A fitted model's guesses for known or invented materials.

We ran ML-r2SCAN on the neutral F vacancy in TiBaF₆ in P2₁/c (F-rich) and found that its ΔEf is 5.1 eV.
When Na4Hf3Ag2Br18 in Fm-3m is calculated with ML-r2SCAN+rVV10, the effective mass of a hole (m*h) is 2.6 mₑ.